Machine-learning estimates, not calculations

1. hexagonal TiB$_2$(10$\bar{1}$1)/monoclinic VS$_4$(010) interface: estimated r2SCAN+rVV10 (remark: this method failed a lab check: work of separation) work of separation 1.2 J/m²
2. Rh(001)/fluorite-type ThO$_2$(110) stack: estimated r2SCAN+rVV10 (remark: this method failed a lab check: a work of adhesion's change between two substrates) work of separation 1.6 J/m²
3. I4/mcm Zr2Si(101) on P63/mmc TiSe(10-10): estimated r2SCAN+rVV10 work of separation 1.8 J/m²
4. monoclinic Ta$_6$S(10$\bar{1}$)/cubic ZnS(110) interface: estimated r2SCAN+rVV10 (remark: this method failed a lab check: work of separation) work of separation 1.9 J/m²
5. I41/a SrMoO4(101) on Pnma TcP3(100): estimated r2SCAN+rVV10 work of separation 0.5 J/m²
6. cubic InAs(100)/cubic LaN(100) interface: estimated r2SCAN+rVV10 work of separation 1 J/m²
7. hexagonal VB$_2$(10$\bar{1}$2)/tetragonal TiAlN$_2$(001) [rock salt (100)] interface: estimated r2SCAN+rVV10 work of separation 4.2 J/m²
8. cubic LuMg(111)/cubic PtSn$_2$(110) interface: estimated r2SCAN+rVV10 work of separation 2.5 J/m²
9. Au(001)/rock salt-type HfN(110) stack: estimated r2SCAN+rVV10 (remark: this method has passed no lab check, and failed one on pairs that react) work of separation 3.1 J/m²
10. Ce(001)/MnP-type PtSi(210) stack: estimated r2SCAN+rVV10 (remark: this method has passed no lab check, and failed one on pairs that react) work of separation 3.3 J/m²
11. tetragonal Mo$_2$N(001)/cubic Laves phase NdMg$_2$(110) interface: estimated r2SCAN+rVV10 work of separation 2.5 J/m²
12. hexagonal Ru(10$\bar{1}$1)/hexagonal Cr$_2$AlC(0001) interface: estimated r2SCAN+rVV10 work of separation 6.3 J/m²